Machine-learning estimates, not calculations

According to ML-estimated r²SCAN+rVV10, hexagonal WC (10-10) on top of orthorhombic MgB4 (001) (remark: this method failed a lab check: work of separation) has a work of separation of 3.46 J/m².
At the ML-estimated r²SCAN+rVV10 level, a Cr (110) coating on MgF2 (110) (rutile type) (remark: this method failed a lab check: a work of adhesion's change between two substrates) shows a work of separation of 0.84 J/m².
At the ML-estimated r²SCAN+rVV10 level, cubic GaAs (111)B on top of cubic CdS (111)A shows a work of separation of 1.57 J/m².
At the ML-estimated r²SCAN+rVV10 level, rhombohedral InF3 (10-14) on top of cubic RbH (110) shows a work of separation of 1.65 J/m².
At the ML-estimated r²SCAN+rVV10 level, Pnma LaRhO3(001) on R-3m RbLaO2(10-14) shows a work of separation of 0.97 J/m².
At the ML-estimated r²SCAN+rVV10 level, hexagonal Sr (0001) on top of cubic InP (111)B (remark: this method failed a lab check: work of separation) shows a work of separation of 2.21 J/m².
According to ML-estimated r²SCAN+rVV10, cubic Mg2Sn (111) on top of hexagonal WS2 (0001) has a work of separation of 0.5 J/m².
At the ML-estimated r²SCAN+rVV10 level, orthorhombic BaAg2 (112) on top of cubic TiN (100) shows a work of separation of 1.04 J/m².
According to ML-estimated r²SCAN+rVV10, rhombohedral BaTiF6 (10-10) on top of cubic PbTe (100) has a work of separation of 0.19 J/m².
According to ML-estimated r²SCAN+rVV10, orthorhombic Al4CO4 (010) on top of tetragonal ZrSiO4 (110) has a work of separation of 1.36 J/m².
According to ML-estimated r²SCAN+rVV10, W (110) (Im-3m) on top of cubic SrTiO3 (110) (remark: this method failed a lab check: work of separation) has a work of separation of 2.03 J/m².
At the ML-estimated r²SCAN+rVV10 level, orthorhombic Ta5B6 (010) on top of cubic V3Ge (110) shows a work of separation of 6.16 J/m².
At the ML-estimated r²SCAN+rVV10 level, P63mc KSnAs(10-10) on P63/mmc SrCuAs(10-10) shows a work of separation of 0.84 J/m².
According to ML-estimated r²SCAN+rVV10, cubic InAs (100) on top of hexagonal GdInO3 (10-10) has a work of separation of 1.28 J/m².
According to ML-estimated r²SCAN+rVV10, Pm-3m ScAl3(100) on Cmcm NiB(010) has a work of separation of 3.64 J/m².
At the ML-estimated r²SCAN+rVV10 level, hexagonal AlB2 (10-12) on top of orthorhombic BiInO3 (110) (remark: this method failed a lab check: work of separation) shows a work of separation of 1.41 J/m².
At the ML-estimated r²SCAN+rVV10 level, cubic LiBr (100) on top of cubic Ag3PO4 (100) shows a work of separation of 0.69 J/m².
At the ML-estimated r²SCAN+rVV10 level, cubic LiTl (110) on top of rhombohedral CaSnO3 (01-12) (remark: this method failed a lab check: work of separation) shows a work of separation of 1.15 J/m².
According to ML-estimated r²SCAN+rVV10, cubic ScB12 (111) on top of hexagonal Mg (10-10) has a work of separation of 3.95 J/m².
At the ML-estimated r²SCAN+rVV10 level, tetragonal Hf3Te2 (001) on top of tetragonal SrCu2O2 (100) (remark: this method failed a lab check: work of separation) shows a work of separation of 0.56 J/m².
According to ML-estimated r²SCAN+rVV10, rhombohedral Al2O3 (0001) on top of orthorhombic BaBr2 (001) has a work of separation of 1.02 J/m².
According to ML-estimated r²SCAN+rVV10, TiSi2 (001) (Cmcm) on top of tetragonal AgGaSe2 (110) (remark: this method failed a lab check: work of separation) has a work of separation of 1.11 J/m².
According to ML-estimated r²SCAN+rVV10, tetragonal Hf3Te2 (001) on top of orthorhombic MgTi2O5 (110) (remark: this method failed a lab check: work of separation) has a work of separation of 0.36 J/m².
According to ML-estimated r²SCAN+rVV10, cubic PbS (110) on top of tetragonal LaCuOSe (100) has a work of separation of 0.72 J/m².
At the ML-estimated r²SCAN+rVV10 level, Fm-3m NaBr(110) on C2/m Ga2O3(100) shows a work of separation of 0.42 J/m².
At the ML-estimated r²SCAN+rVV10 level, orthorhombic GeS (001) on top of cubic Gd2Ti2O7 (110) shows a work of separation of 0.59 J/m².
According to ML-estimated r²SCAN+rVV10, cubic Fe3Si (100) on top of tetragonal Ta2B (001) has a work of separation of 5.37 J/m².
According to ML-estimated r²SCAN+rVV10, orthorhombic HfGe2 (010) on top of trigonal SnS2 (0001) (remark: this method failed a lab check: work of separation) has a work of separation of 1.68 J/m².
According to ML-estimated r²SCAN+rVV10, Cmc21 WP2(111) on Cmcm YSi(010) has a work of separation of 2.39 J/m².
At the ML-estimated r²SCAN+rVV10 level, orthorhombic Zr2Se (010) on top of trigonal HfS2 (0001) (remark: this method failed a lab check: work of separation) shows a work of separation of 1.59 J/m².
At the ML-estimated r²SCAN+rVV10 level, cubic ThN (100) on top of monoclinic Pt6Si5 (001) shows a work of separation of 2.89 J/m².
At the ML-estimated r²SCAN+rVV10 level, Rh(111) on Y2Si2O7(110) (thortveitite structure) (remark: this method failed a lab check: a work of adhesion's change between two substrates) shows a work of separation of 1.14 J/m².